Estimated by a model fitted to DFT

surrogate r2SCAN+rVV10 predicts that Fm-3m Pd(110) on P63mc KSnAs(10-10) (remark: this method failed a lab check: work of separation) has a work of separation of 2.18 J/m².

surrogate r2SCAN+rVV10 predicts that an orthorhombic Ni3B(010)/hexagonal CdSe(10-10) stack (remark: this method failed a lab check: work of separation) has a work of separation of 1.95 J/m².

surrogate r2SCAN+rVV10 predicts that Pnma SrH2(100) on Fm-3m Rb2PtCl6(111) has a work of separation of 0.55 J/m².

surrogate r2SCAN+rVV10 predicts that a tetragonal Hf3Ge2(111)/monoclinic As2Te3(100) stack (remark: this method failed a lab check: work of separation) has a work of separation of 2.34 J/m².